Estimates for ideal, clean interfaces

When the Fm-3m La(100)/P2_1/c NdPO4(010) interface is calculated with ML-predicted r2SCAN+rVV10 (remark: this method failed a lab check: work of separation), the work of separation per unit area is 1.38 J m⁻².
We ran ML-predicted r2SCAN+rVV10 on the Pb(111)/β-silicon nitride-structured Si3N4(0001) interface (remark: this method failed its lab check) and found that its interface separation energy is 0.7 J m⁻².
We ran ML-predicted r2SCAN+rVV10 on Pnma Ir2Si(001) on Fm-3m DyH2(111) and found that its work of separation per unit area is 3.06 J m⁻².
When the P6_3/mmc Er(10-11)/I4/mcm Mo5Si3(100) interface is calculated with ML-predicted r2SCAN+rVV10, the work of separation per unit area is 3.51 J m⁻².
When Fm-3m Th(110) on P4/mmm SrNb4O6(001) is calculated with ML-predicted r2SCAN+rVV10, the work of separation per unit area is 1.93 J m⁻².
When the Fm-3m Cu(100)/P6/mmm AlB2(0001) interface is calculated with ML-predicted r2SCAN+rVV10, the work of separation per unit area is 3.48 J m⁻².
When the Pm-3n Nb3Au(100)/P6/mmm HfB2(11-20) interface is calculated with ML-predicted r2SCAN+rVV10, the work of separation per unit area is 4.99 J m⁻².
When Pnma IrGe(001) on Cmcm Pd3Te2(010) is calculated with ML-predicted r2SCAN+rVV10, the work of separation per unit area is 2.09 J m⁻².
When the Fm-3m ThN(100)/Fm-3m KBr(100) interface is calculated with ML-predicted r2SCAN+rVV10 (remark: this method failed a lab check: work of separation), the work of separation per unit area is 0.33 J m⁻².
We ran ML-predicted r2SCAN+rVV10 on R-3m PtTe(0001) on Fm-3m SrF2(111) (remark: this method failed a lab check: work of separation) and found that its work of separation per unit area is 0.34 J m⁻².
We ran ML-predicted r2SCAN+rVV10 on the Pm-3m HoRh(111)/Fm-3m Cs2PbCl6(111) interface (remark: this method failed a lab check: work of separation) and found that its work of separation per unit area is 1.95 J m⁻².
When the P6_3/mmc Mg(0001)/R-3m CuGaO2(01-12) interface is calculated with ML-predicted r2SCAN+rVV10 (remark: this method failed a lab check: work of separation), the work of separation per unit area is 0.91 J m⁻².
We ran ML-predicted r2SCAN+rVV10 on the P2_1/m HfSe3(001)/Fm-3m Mg2Sn(110) interface and found that its work of separation per unit area is 0.73 J m⁻².
When the Pa-3 PdSb2(110)/Pm-3m TlCl(110) interface is calculated with ML-predicted r2SCAN+rVV10 (remark: this method failed a lab check: work of separation), the work of separation per unit area is 0.61 J m⁻².
We ran ML-predicted r2SCAN+rVV10 on the Fm-3m Ag(100)/Pm-3m NbO(110) interface and found that its work of separation per unit area is 1.4 J m⁻².
We ran ML-predicted r2SCAN+rVV10 on the P6_3/mmc Cr2AlC(0001)/R-3m Sb2Te2Se(0001) interface (remark: this method failed a lab check: work of separation) and found that its work of separation per unit area is 1.92 J m⁻².
We ran ML-predicted r2SCAN+rVV10 on Pnma YF3(010) on Pa-3 ZnSe2(110) and found that its work of separation per unit area is 0.32 J m⁻².
When the Pm-3m VRh3(111)/Fm-3m Ir(111) interface is calculated with ML-predicted r2SCAN+rVV10, the work of separation per unit area is 5.92 J m⁻².
When the Pm-3m PdCu3(111)/Pm-3m YPd3(111) interface is calculated with ML-predicted r2SCAN+rVV10, the work of separation per unit area is 3.17 J m⁻².
We ran ML-predicted r2SCAN+rVV10 on Cmcm VB(001) on P212121 GeF2(100) (remark: this method failed a lab check: work of separation) and found that its work of separation per unit area is 1.8 J m⁻².
When the I4/mmm TaNi2(001)/Fm-3m BaF2(110) interface is calculated with ML-predicted r2SCAN+rVV10 (remark: this method failed a lab check: work of separation), the work of separation per unit area is 0.71 J m⁻².
When the P6_3/mmc Co(10-11)/I4_1md NbAs(103) interface is calculated with ML-predicted r2SCAN+rVV10, the work of separation per unit area is 2.84 J m⁻².
When the I-42m Cu2ZnSiTe4(001)/R-3m CuGaO2(01-12) interface is calculated with ML-predicted r2SCAN+rVV10, the work of separation per unit area is 0.65 J m⁻².
We ran ML-predicted r2SCAN+rVV10 on P6/mmm YSi2(11-20) on Fm-3m Co(100) and found that its work of separation per unit area is 3.42 J m⁻².